{"compound": "Sr4AlGa3W2N10", "space_group": "P-1", "method": "ML-r2SCAN meta-GGA", "static dielectric constant": 14.8}
{"compound": "BiGa3O6", "space_group": "P21/c", "method": "ML-HSE06 hybrid DFT", "static dielectric constant": 26.6}
{"compound": "K5(BF4)F4", "space_group": "I-4", "method": "ML-r2SCAN meta-GGA", "static dielectric constant": 6.02}
{"compound": "Zn2Ge2AsP3", "space_group": "C2", "method": "ML-r2SCAN meta-GGA", "static dielectric constant": 12.7}